- Rh in Ru at 500 K: ML-r2SCAN free energy of segregation to grain boundaries -0.19 eV
- iron in iridium at 650 K: ML-r2SCAN free energy of segregation to grain boundaries -0.16 eV
- niobium in nickel at 800 K: ML-r2SCAN free energy of segregation to grain boundaries -0.60 eV
- chlorine in aluminum at 650 K: ML-r2SCAN free energy of segregation to grain boundaries -1.41 eV
- manganese in gold at 750 K: ML-r2SCAN free energy of segregation to grain boundaries -0.05 eV
- iridium in aluminum at 850 K: ML-r2SCAN free energy of segregation to grain boundaries -0.62 eV
- Mg in Ag at 500 K: ML-r2SCAN free energy of segregation to grain boundaries -0.14 eV
- technetium in tantalum at 400 K: ML-r2SCAN free energy of segregation to grain boundaries -0.23 eV
- Tl in W at 800 K: ML-r2SCAN free energy of segregation to grain boundaries -1.86 eV
- Pd in Al at 400 K: ML-r2SCAN free energy of segregation to grain boundaries -0.40 eV
- yttrium in aluminum at 650 K: ML-r2SCAN free energy of segregation to grain boundaries -0.92 eV
- lead in silver at 600 K: ML-r2SCAN free energy of segregation to grain boundaries -0.30 eV
- nitrogen in palladium at 700 K: ML-r2SCAN free energy of segregation to grain boundaries -0.34 eV
- ruthenium in gold at 450 K: ML-r2SCAN free energy of segregation to grain boundaries -0.10 eV
- rhodium in copper at 900 K: ML-r2SCAN free energy of segregation to grain boundaries -0.13 eV
- lithium in copper at 500 K: ML-r2SCAN free energy of segregation to grain boundaries -0.25 eV
- vanadium in aluminum at 800 K: ML-r2SCAN free energy of segregation to grain boundaries -0.22 eV
- bismuth in nickel at 650 K: ML-r2SCAN free energy of segregation to grain boundaries -1.15 eV
- nitrogen in copper at 700 K: ML-r2SCAN free energy of segregation to grain boundaries -0.59 eV
- nickel in titanium at 900 K: ML-r2SCAN free energy of segregation to grain boundaries -0.63 eV
- chromium in iridium at 450 K: ML-r2SCAN free energy of segregation to grain boundaries -0.13 eV
- magnesium in copper at 900 K: ML-r2SCAN free energy of segregation to grain boundaries -0.44 eV
- chromium in copper at 400 K: ML-r2SCAN free energy of segregation to grain boundaries -0.32 eV
- ruthenium in palladium at 900 K: ML-r2SCAN free energy of segregation to grain boundaries -0.16 eV